Estimates for ideal, clean interfaces

## Yb3Si5 (10-11) deposited on scandium diboride (0001)
ML-r²SCAN+rVV10 results
work of separation: 3.16 J/m²

## Pnma Co2Si(001) on Pm-3n Mo3Ga(110)
ML-r²SCAN+rVV10 results
work of separation: 4.98 J/m²

## Ni3Ge (100) deposited on pentaniobium trisilicide (100)
ML-r²SCAN+rVV10 results
work of separation: 5.27 J/m²

## Fm-3m PbS(111) on Fm-3m PbSe(100)
ML-r²SCAN+rVV10 results
work of separation: 0.3 J/m²

## P4/mmm Sr2Nb5O9(001) on P63/mmc MnBi(10-10)
ML-r²SCAN+rVV10 results
work of separation: 0.86 J/m²

## Pm-3m NbO(110) on P63/mmc Ru(10-10)
ML-r²SCAN+rVV10 results
work of separation: 3.11 J/m²

## aluminum (110) deposited on platinum ditelluride (0001)
ML-r²SCAN+rVV10 results
work of separation: 0.76 J/m²

## cobalt aluminide (110)/rock salt-structured magnesium oxide (110) interface
ML-r²SCAN+rVV10 results
remark: this method failed a lab check: a work of adhesion's change between two substrates
work of separation: 2.08 J/m²

## Cmme Pb2OClF(010) on Fm-3m Ba2MgWO6(100)
ML-r²SCAN+rVV10 results
work of separation: 0.52 J/m²

## Ag3Sn (100) deposited on copper (100)
ML-r²SCAN+rVV10 results
work of separation: 2.47 J/m²

## zirconium ditelluride (0001) deposited on zinc selenide (111)B
ML-r²SCAN+rVV10 results
remark: this method failed a lab check: work of separation
work of separation: 0.41 J/m²

## Pm-3m YbIn(111) on Pm-3m NbIr3(100)
ML-r²SCAN+rVV10 results
work of separation: 3.61 J/m²

## P63/mmc Pt2Si3(10-10) on P4/mmm TiAl(110)
ML-r²SCAN+rVV10 results
work of separation: 2.89 J/m²

## silver metasilicate (001) deposited on magnesium tungstate (010)
ML-r²SCAN+rVV10 results
work of separation: 0.53 J/m²

## diniobium carbide (011) deposited on hexagonal copper aluminum oxide (10-10)
ML-r²SCAN+rVV10 results
remark: this method failed a lab check: work of separation
work of separation: 2.07 J/m²

## Fm-3m Ag(110) on Fdd2 Y3Ge5(010)
ML-r²SCAN+rVV10 results
work of separation: 1.68 J/m²

## gallium (010)/C-terminated tungsten carbide-structured tungsten carbide (0001) interface
ML-r²SCAN+rVV10 results
remark: this method has passed no lab check, and failed one on pairs that react
work of separation: 3.62 J/m²

## Pm-3m SrTl(111) on Cmcm Sr2Ta2O7(010)
ML-r²SCAN+rVV10 results
remark: this method failed a lab check: work of separation
work of separation: 1 J/m²

## Co2FeAl (110) deposited on silver (111)
ML-r²SCAN+rVV10 results
work of separation: 2.82 J/m²

## niobium (110) deposited on cobalt distannide (110)
ML-r²SCAN+rVV10 results
work of separation: 3.03 J/m²

## tantalum hemicarbide (01-11) deposited on lanthanum scandate (001)
ML-r²SCAN+rVV10 results
remark: this method failed a lab check: work of separation
work of separation: 1.96 J/m²

## Cr(110) on BeAl2O4(100) (olivine structure)
ML-r²SCAN+rVV10 results
remark: this method failed a lab check: a work of adhesion's change between two substrates
work of separation: 1.78 J/m²

## A15 tungsten (110) deposited on rhenium (0001)
ML-r²SCAN+rVV10 results
work of separation: 5.49 J/m²

## hexagonal cobalt (0001) deposited on LaZn5 (0001)
ML-r²SCAN+rVV10 results
work of separation: 3.25 J/m²